Estimates, from a fitted model

Columns: ML-estimated formation energy [eV/atom]; ML-estimated mean atomic volume [Å³]; ML-estimated Debye θ [kelvins]
Na2MgF4: -3.41, 12.0, 498
Zn0.6Pd0.4O: -1.30, 11.4, 374
Sr3Ga3N5: -0.79, 15.4, 396
SrY2CuO5: -3.08, 13.2, 450
Mn4H2Ru3O14: -1.54, 9.9, 478
LiCr3N4: -0.70, 8.7, 691
RbCOF3 (P21/c): -2.30, 16.0, 213
SmCl0.3Br2.7: -2.29, 29, 168